Estimated by a model fitted to DFT

{"formula": "periclase (MgO)", "case": "first-neighbour pair formed by Ge at a site normally held by Mg and one Sb atom in place of a host Mg atom", "xc": "surrogate HSE06", "complex binding energy, Ge_Mg(-2) + Sb_Mg(-1) → Ge_Mg–Sb_Mg(-3) [eV]": 0.54}
{"formula": "theta-Al2O3", "sg": "C2/m", "case": "nearest-neighbour pair of W on the Al sublattice and the Ag-on-Al substitution", "xc": "ML-HSE06", "pair binding energy at total charge +3 [eV]": 0.28}
{"formula": "c-In2O3", "case": "1NN complex of Ca substituting for In with one O atom in an interstitial position", "xc": "estimated HSE06", "remark": "shallow levels aren't counted", "0/-1 charge-state transition energy above the VBM [eV]": 1.66}
{"formula": "In0.5Ga0.5As, with In and Ga in alternate (001) planes (the real alloy is mostly random)", "case": "Si occupying one In site directly beside a single Cl interstitial", "xc": "ML-HSE06", "fixed-charge binding energy (q = 0) [eV]": 0.59}
{"formula": "CaF2", "sg": "Fm-3m", "case": "first-neighbour pair formed by one Cl atom in place of a host F atom and an extra N atom between lattice sites", "xc": "ML-estimated HSE06", "remark": "shallow levels aren't counted", "thermodynamic +1/0 level above the valence band [eV]": 4.19}
{"formula": "baddeleyite-type HfO2", "case": "I on O's site next to Lu on Hf's site", "xc": "ML-estimated HSE06", "energy gain upon I_O(+5) + Lu_Hf(+1) → I_O–Lu_Hf(+6) [eV]": 1.79}
{"formula": "wurtzite ZnO", "case": "single Be atom replacing Zn in the first coordination shell of Si on the Zn sublattice", "xc": "ML-HSE06", "binding energy when E_F lies at mid-gap [eV]": 0.03}
{"formula": "alpha-quartz SiO2", "sg": "P3221", "case": "As_O-C_O pair", "xc": "ML-HSE06", "remark": "shallow levels aren't counted", "+2/+1 ionization level above the VBM [eV]": 1.56}
{"formula": "rutile GeO2", "case": "single Fe interstitial directly beside Br occupying one O site", "xc": "ML-HSE06", "remark": "shallow levels aren't counted", "+3/+2 charge-state transition energy above the VBM [eV]": 1.71}
{"formula": "diamond cubic Si", "sg": "Fd-3m", "case": "Li interstitial immediately neighbouring Mn at an interstitial site", "xc": "ML-HSE06", "remark": "shallow levels aren't counted", "thermodynamic +1/0 level above the valence band [eV]": 0.95}
{"formula": "zinc-blende ZnS", "sg": "F-43m", "case": "K occupying one Zn site next to Zr on the Zn sublattice", "xc": "estimated HSE06", "binding energy (positive if they attract) (Fermi level at the valence band's top) [eV]": 0.55}
{"formula": "tetragonal rutile SnO2", "case": "Ca_Sn-Cu_i pair", "xc": "ML-estimated HSE06", "remark": "shallow levels aren't counted", "+1/0 level, VBM-referenced [eV]": 1.09}
{"formula": "cubic Sc2O3", "case": "Cu_i defect and an empty O lattice site on neighbouring sites", "xc": "ML-HSE06", "binding energy (positive if they attract) (Fermi level at mid-gap) [eV]": 0.04}
{"formula": "monoclinic ZrO2", "sg": "P21/c", "case": "tungsten replacing a zirconium atom beside a C_O substitution", "xc": "ML-predicted HSE06", "binding energy (positive if they attract) (Fermi level at the conduction band's bottom) [eV]": 0.12}
{"formula": "bulk hexagonal BN", "case": "nearest-neighbour pair of C on the B sublattice and Na occupying one B site", "xc": "ML-HSE06", "binding energy (positive if they attract) (between neutral defects) [eV]": 3.86}
{"formula": "β-Ga2O3", "case": "complex of substitutional arsenic on the oxygen sublattice and barium at a gallium site", "xc": "estimated HSE06", "binding energy (positive if they attract) (As_O(+3) + Ba_Ga(+1) → As_O–Ba_Ga(+4)) [eV]": 3.82}